monoclinic ThTiO4 in #14 | ML-DFT (r2SCAN) | electron effective mass m* 3.9 m0
monoclinic CsGeTaS5 in #14 | ML-DFT (r2SCAN) | electron effective mass m* 0.92 m0
tetragonal C4H6HgN8 in #88 | ML-r2SCAN+rVV10 | electron effective mass m* 1.83 m0
Ga2GeS4 in I-4 | ML-r2SCAN+rVV10 | electron effective mass m* 0.70 m0
monoclinic Tl2Cu2PdBr6 in #12 | ML-r2SCAN+rVV10 | electron effective mass m* 1.07 m0
monoclinic Bi2H2IBr3 in #8 | ML-r2SCAN+rVV10 | electron effective mass m* 0.41 m0
AgZnAuF6 in P-31c | ML-r2SCAN+U | electron effective mass m* 5.9 m0
monoclinic Ba2S3 in #15 | ML-DFT (r2SCAN) | electron effective mass m* 0.65 m0
C10H6CaN4O4 in I41/amd | ML-r2SCAN+rVV10 | electron effective mass m* 6.1 m0
stannite-type Cu2CoGeSe4 | ML-r2SCAN, without spin-orbit coupling, over all directions | electron effective mass m* 1.15 m0
triclinic CsY4Cr5Te8ClO36 in #2 | ML-r2SCAN+U | electron effective mass m* 6.0 m0
BiTiBO5 in C2/c | ML-DFT (r2SCAN) | electron effective mass m* 1.92 m0
BaCa5Te6 in C2/m | ML-r2SCAN+rVV10 | electron effective mass m* 0.38 m0
rhombohedral CdInSbTe in #160 | ML-DFT (r2SCAN) | electron effective mass m* 0.054 m0
tetragonal K6Sr3Fe4Cl2O9 in #139 | ML-r2SCAN+U | electron effective mass m* 0.82 m0
triclinic NaAuTe in #1 | ML-r2SCAN+rVV10 | electron effective mass m* 0.33 m0